Estimates, from a fitted model

# ML-estimated static dielectric constant; ML-estimated melting temperature T_m [K]; ML-estimated indentation hardness [HV]
Ba2FeO6Te (No. 225) = 18.7 1799 858
Ba3ErNaSe11Zr3 = 27.4 1526 252
barium gadolinium tantalum oxide (Ba2GdTaO6) = 38.5 2614 676
Ir4Cl2O5 = 8.7 1357 836
Ba1.52Sr0.4Sc0.04Ce0.04MgGe2O7 = 9.3 1707 576
CaTi0.76Hf0.24O3 = 167 2135 905
K3NdO13Ru2Tb4 = 15.7 1808 854
YNbSiO6 = 16.7 1954 863